Read every value below as a machine-learned estimate of what the stated method would give, not as a calculation or measurement. Some random noise has been added.

For the cobalt interstitial held at a vacancy with two N on neighbouring lattice sites in Si (remark: all defects neutral), the binding energy of the added interstitial expected from surrogate HSE06 is 1.9 eV.
For the TiN (001)/B-terminated aluminium diboride-structured MgB2 (0001) interface with 0.41 ML of fluorine (remark: not checked against measurements), surrogate r²SCAN gives the relaxed work of separation (impurity left on the energetically preferred surface) as 0.7 J/m².
The surrogate r²SCAN number for the dopant segregation energy of SnO2 on Si (100) with hafnium at an interstitial site at the interface (remark: an idealized interface; a learned potential made the glass) is about -5.90 eV.
The surrogate r2SCAN+rVV10 result for the relaxed adhesion energy (work per area to split the interface, minimized over which surface keeps the impurity) of Bi (0001) in contact with Al-terminated 211 MAX-structured V2AlC (0001) across an interface containing 9.6 atoms/nm² of boron (remark: this method has passed no lab check, and failed one on pairs that react) is about 0.51 J/m².
This section concerns a Li$_{\mathrm{Si}}$-Se$_{\mathrm{Ge}}$ pair in zinc blende Si$_{0.5}$Ge$_{0.5}$ (ordered mixed crystal), whose binding energy (positive if they attract) (between neutral defects) in surrogate HSE06 is 3.09 eV.
Result for an interface holding 2/3 ML of hydrogen between Cr (110) and MnP-structured NiGe (011) (remark: this method has passed no lab check, and failed one on pairs that react), surrogate r2SCAN+rVV10 level, relaxed work of separation (impurity left on the energetically preferred surface): 1.91 J/m².
The surrogate HSE06 value of the binding energy (positive if they attract) (between neutral defects) for the nitrogen–tungsten complex (N_Si–W_i) in diamond cubic Si (Fd-3m) is 2.41 eV.
The surrogate r²SCAN value of the solute segregation energy (energy with the dopant at its preferred interface site less that with it in the semiconductor) for tin on a host lattice site at the boundary between SiGe (100) and a film of AuGa (remark: an idealized interface) is -0.4 eV.
Evaluating the binding energy Eb for neutral pair from neutral constituents (isolated defects minus complex) for the N-Sc pair (NTe–ScCd) in zinc-blende CdTe (F-43m) with surrogate HSE06 gives 2.7 eV.
The surrogate HSE06 functional places the E_bind (isolated defects minus complex) for neutral defects for a defect pair of a W dopant on an In site and Ti in an interstitial position in indium phosphide (InP) at 1.4 eV.
If you need the segregation energy for a single aluminum interstitial at the interface that Si (110) forms with YZn (relaxed from COD 1541248) (remark: an idealized interface), surrogate r²SCAN gives -2.21 eV.
